Machine-learning estimates, not calculations

3C-SiC in F-43m, Nb on Si's site next to interstitial Mn by ML-estimated HSE (remark: shallow levels aren't counted) => transition level above valence band (+3/+2) 0.32 eV
zinc-blende SiGe, defect pair of a germanium vacancy and a barium-on-silicon substitution, ordered arrangement of the alloy atoms by ML-HSE (remark: shallow levels aren't counted) => transition level above valence band (-1/-2) 0.79 eV
cubic carbon in No. 227, defect pair of interstitial manganese and interstitial hydrogen by surrogate HSE (remark: shallow levels aren't counted) => transition level above valence band (+2/+1) 0.79 eV
beta-trisilicon tetranitride in No. 176, defect pair of a nitrogen vacancy and a tin-on-silicon substitution by ML-estimated HSE (remark: shallow levels aren't counted) => transition level above valence band (0/-1) 2.73 eV
bixbyite diindium trioxide, defect pair of an indium vacancy and a silicon-on-oxygen substitution by surrogate HSE (remark: shallow levels aren't counted) => transition level above valence band (+2/+1) 2.27 eV
α-quartz silicon(IV) oxide, defect pair of interstitial copper and interstitial copper by estimated HSE (remark: shallow levels aren't counted) => transition level above valence band (0/-2) 7.12 eV
hafnon (hafnium(IV) silicate), defect pair of a tantalum-on-hafnium substitution and a phosphorus-on-silicon substitution by ML-HSE (remark: shallow levels aren't counted) => transition level above valence band (+1/0) 5.25 eV
baddeleyite-type hafnium(IV) oxide, defect pair of a tungsten-on-hafnium substitution and an arsenic-on-oxygen substitution by surrogate HSE (remark: shallow levels aren't counted) => transition level above valence band (-2/-3) 5.58 eV
gallium mononitride, defect pair of an iodine-on-nitrogen substitution and a carbon-on-gallium substitution by ML-estimated HSE (remark: shallow levels aren't counted) => transition level above valence band (+1/0) 2.98 eV
monoclinic hafnium zirconate in No. 7, defect pair of a rhenium-on-hafnium substitution and a gallium-on-hafnium substitution, ordered arrangement of the alloy atoms by ML-estimated HSE (remark: shallow levels aren't counted) => transition level above valence band (-4/-5) 5.48 eV
magnesium monoxide, defect pair of interstitial potassium and a titanium-on-magnesium substitution by surrogate HSE (remark: shallow levels aren't counted) => transition level above valence band (+3/+2) 2.65 eV
wurtzite beryllium monoxide, defect pair of a beryllium vacancy and a carbon-on-oxygen substitution by ML-HSE (remark: shallow levels aren't counted) => transition level above valence band (+2/+1) 2.7 eV
α-Al2O3 in R-3c, Be on Al's site next to Hf on Al's site by estimated HSE (remark: shallow levels aren't counted) => transition level above valence band (-1/-2) 7.75 eV
h-BN in P63/mmc, Ta on B's site next to Zr on B's site by estimated HSE (remark: shallow levels aren't counted) => transition level above valence band (+3/+2) 1.32 eV
cubic calcium difluoride in No. 225, defect pair of an indium-on-calcium substitution and a gallium-on-calcium substitution by surrogate HSE (remark: shallow levels aren't counted) => transition level above valence band (+2/0) 6.73 eV
zinc monoxide, defect pair of a tellurium-on-oxygen substitution and an arsenic-on-oxygen substitution by ML-estimated HSE (remark: shallow levels aren't counted) => transition level above valence band (+1/0) 1.32 eV
monoclinic gallium sesquioxide, defect pair of interstitial lithium and an oxygen vacancy by ML-predicted HSE (remark: shallow levels aren't counted) => transition level above valence band (+3/+1) 2.39 eV
indium monophosphide, defect pair of a sulfur-on-phosphorus substitution and a silver-on-indium substitution by ML-predicted HSE (remark: shallow levels aren't counted) => transition level above valence band (0/-1) 0.27 eV
tetragonal zirconium(IV) silicate in No. 141, defect pair of an yttrium-on-zirconium substitution and a magnesium-on-zirconium substitution by estimated HSE (remark: shallow levels aren't counted) => transition level above valence band (0/-1) 0.76 eV
monoclinic zirconium(IV) oxide, defect pair of a calcium-on-zirconium substitution and a barium-on-zirconium substitution by ML-HSE (remark: shallow levels aren't counted) => transition level above valence band (-2/-4) 2.27 eV
2H-tungsten(IV) selenide, defect pair of a silicon-on-tungsten substitution and an iron-on-tungsten substitution by ML-HSE (remark: shallow levels aren't counted) => transition level above valence band (-1/-2) 0.85 eV
CuAu-I ordered InGaAs2 in No. 115, defect pair of a gallium vacancy and a gallium vacancy, ordered arrangement of the alloy atoms by ML-HSE (remark: shallow levels aren't counted) => transition level above valence band (-1/-2) 0.18 eV
diamond cubic Si in Fd-3m, Cl on Si's site next to interstitial Li by ML-predicted HSE (remark: shallow levels aren't counted) => transition level above valence band (+1/0) 0.83 eV
zinc-blende AlAs in F-43m, vacancy of As next to a vacancy of As by ML-HSE (remark: shallow levels aren't counted) => transition level above valence band (+2/0) 0.89 eV
cubic red copper oxide in No. 224, defect pair of an oxygen vacancy and a lutetium-on-copper substitution by ML-predicted HSE (remark: shallow levels aren't counted) => transition level above valence band (+2/+1) 1.08 eV
germanium, defect pair of interstitial beryllium and substitutional sulfur by surrogate HSE (remark: shallow levels aren't counted) => transition level above valence band (+2/0) 0.35 eV
cubic boron monoarsenide in No. 216, defect pair of a zirconium-on-boron substitution and a calcium-on-boron substitution by surrogate HSE (remark: shallow levels aren't counted) => transition level above valence band (+1/0) 0.32 eV
aluminium nitride, defect pair of a magnesium-on-aluminum substitution and an arsenic-on-nitrogen substitution by ML-HSE (remark: shallow levels aren't counted) => transition level above valence band (+1/0) 1.38 eV
rutile tin(IV) oxide, defect pair of a silicon-on-tin substitution and a germanium-on-tin substitution by surrogate HSE (remark: shallow levels aren't counted) => transition level above valence band (+2/+1) 0.1 eV
cubic yttrium sesquioxide, defect pair of interstitial sodium and interstitial copper by surrogate HSE (remark: shallow levels aren't counted) => transition level above valence band (+2/0) 4.47 eV
hexagonal lanthanum sesquioxide in No. 164, defect pair of interstitial vanadium and an aluminum-on-lanthanum substitution by ML-estimated HSE (remark: shallow levels aren't counted) => transition level above valence band (+1/0) 4.14 eV
monoclinic indium gallium zinc oxide in No. 10, defect pair of a calcium-on-gallium substitution and a calcium-on-gallium substitution, ordered arrangement of the alloy atoms by ML-estimated HSE (remark: shallow levels aren't counted) => transition level above valence band (-1/-2) 1.12 eV